A fitted model's guesses for known or invented materials:

[ML-r²SCAN] Lu3AlC [Pm-3m], (310) surface: surface energy = 1.71 J/m²
[ML-r2SCAN+rVV10] amorphous Zn₃₇B₁₆C₃₅N₁₂ (at.%, density 2.080 g/cm³) (remark: a learned potential made the glass): formation energy = 0.08 eV/atom
[ML-r²SCAN] FePd5Au2 [R3m], (0001) surface: work function = 5.01 eV
[ML-r²SCAN] PdMgS [#216]: formation energy = -0.80 eV per atom
[ML-r2SCAN+rVV10] Zn2Ga2O5 [I4/mmm]: shear modulus = 57 GPa
[an ML model of the study of adsorption in HSE06 (starting from r2SCAN's structures)] W₃NiS₄ [#2], (100) face: adsorption energy of H by HSE06 = -0.13 eV
[ML-r2SCAN+rVV10] Ge₃Bi₂Te [#12], (010) face: surface energy = 0.52 J/m²
[ML-r2SCAN+rVV10] amorphous Si73Ni27 oxide (remark: a learned potential made the glass): Young's modulus = 66 GPa
[ML-r2SCAN with HSE06 band edges] ScIn7N8 [P3m1], In on N's site (remark: further charges may be stable): transition level above valence band (+1/0) = 1.11 eV
[ML-r2SCAN+rVV10] BaAl₂Te₄Mo₄S₁₄ [#146], at 300 K: isotopically pure lattice thermal conductivity = 1.75 W/(m K)
[ML-HSE06 + spin-orbit coupling] In0.25Ga0.75As0.3125Sb0.6875/In0.4375Al0.5Ga0.0625Sb on InAs(001) (remark: this method failed a lab check): hole barrier from the first layer into the second = -0.04 eV
[an ML model of a dielectric-dependent hybrid + spin-orbit coupling] β-AlIn0.25Ga0.75O3/β-Al1.25In0.25Ga0.5O3 on β-Ga2O3(010) (remark: this method failed a lab check): electron barrier from the first layer into the second = 0.13 eV
[ML-r²SCAN] Be₃₁Ba₂Ge₂ [#174]: bulk modulus = 83 GPa
[ML-r2SCAN+rVV10] ScPd2Sn2 [Pmmn], (001) surface: work function = 4.52 eV
[ML-r²SCAN] amorphous (Ga₂O₃)₀.₃₁₄(TiO₂)₀.₅₄(Nb₂O₅)₀.₁₄₆ (remark: a learned potential made the glass): static dielectric constant = 18.7
[ML-r²SCAN] Si₆SnAs₃Ir [#149], at 300 K: isotopically pure lattice thermal conductivity = 14.4 W/(m K)
[ML-r2SCAN with HSE06 band edges] zinc germanium arsenide [#122], Sb replacing Ge (remark: further charges may be stable): transition level above valence band (0/-1) = 1.25 eV
[ML-r²SCAN] amorphous Mg₃₈N₇H₅₅ (at.%, density 2.091 g/cm³) (remark: a learned potential made the glass): static dielectric constant = 9.9
[ML-r2SCAN+rVV10] amorphous Zr₀.₈₁La₀.₁₉O₀.₈₃₆N₀.₇₁₂ (remark: a learned potential made the glass): density = 5.68 g/cm³
[ML-r²SCAN] ScBiEuSe₃ [#11]: shear modulus = 20.8 GPa
[ML-r²SCAN] Bi₈AuSc₇B₁₆O₄₈ [#2]: mean electron effective mass = 9.1 electron masses
[ML-r2SCAN+rVV10] Sb(0001)–VSi-ended A15-type V₃Si(001) interface (remark: this method failed a lab check): work of separation = 1.91 J/m²
[ML-r²SCAN] film of Ti₂AlC on O-terminated diamond(110): interface energy = -5.37 J/m²
[ML-r2SCAN+rVV10] amorphous Ga48Zn26Mg21Sb5 oxide (remark: a learned potential made the glass): formation energy = -2.06 eV/atom